bilayer of GeO | ML-r2SCAN+rVV10 (remark: this method failed a lab check) | work of separation: 0.44 J/m²
LiAgSiS3 (space group C2221) | ML-r2SCAN+rVV10 | formation energy: -0.8 eV/atom
Ni9AlSb2 (space group P4/mmm) | ML-DFT-r2SCAN | formation energy: -0.2 eV/atom
YInF6 (space group R-3) | ML-DFT-r2SCAN | electronic permittivity: 2.1
melt-quenched amorphous PbO-ZrO2 (molar ratio 58:42) | ML-r2SCAN with HSE06's shift (remark: a learned potential made the glass; this method failed a lab check) | estimated Tauc gap: 3.0 eV
AgHg2YS4 (space group I-42m), antisite Hg on the Ag sublattice, at the allowed chemical potentials that minimize its formation energy | ML-r2SCAN with HSE06 band edges (remark: further charges may be stable) | formation energy with Fermi level in mid gap: -0.3 eV
InGaP2 (110) contacted by Zr2Cu | ML-DFT-r2SCAN | interface energy: -1.4 J/m²
interface of InGaAs (In content 12.5%) with In0.1875Al0.0625Ga0.75P, pseudomorphic on GaAs(001) | ML-HSE06 + SOC (remark: this method failed a lab check) | electron barrier from the first layer into the second: 0.3 eV